Estimates, from a fitted model

Columns: ML-estimated high-frequency relative permittivity; ML-estimated bandgap [eV]; ML-estimated static dielectric constant; ML-estimated θ_D [K]; ML-estimated bulk modulus [gigapascals]
MgAl$_2$Se$_4$: 5.3 3.46 8.7 270 44.3
Rb$_2$Mo$_2$Se$_7$: 6.1 1.40 10.8 140 15.3
Bi$_{0.4}$Y$_{0.6}$VO$_4$: 4.72 2.68 22.2 380 122
Be$_3$P$_2$ (triberyllium diphosphide): 8.2 1.56 11.1 750 98
CdH$_2$S$_2$: 4.03 3.64 8.2 200 18.7
IBr$_3$: 5.4 1.80 5.0 110 8.6
Cd$_2$Si: 17.5 0.51 22.8 270 63
K$_{0.75}$Na$_{0.25}$F (space group #225): 1.85 10.40 5.7 350 34.8
FeI$_2$O$_6$: 4.62 2.31 10.7 260 41.5
Mg$_4$Cd$_2$CuTe$_7$: 6.1 2.03 8.8 180 39.6
MgNb$_2$S$_5$: 11.5 0.83 15.2 360 81
GaCO$_4$: 2.57 5.72 5.4 400 44.1
I$_2$O$_7$ (space group #15): 3.94 3.06 7.5 270 28.5
Al$_{0.9}$In$_{0.1}$N: 4.34 4.96 9.7 820 193
CaMoS$_4$: 6.3 2.03 11.7 260 43.4
Sn$_2$Sb$_2$Te$_4$Se: 37.3 0.51 133 170 36.6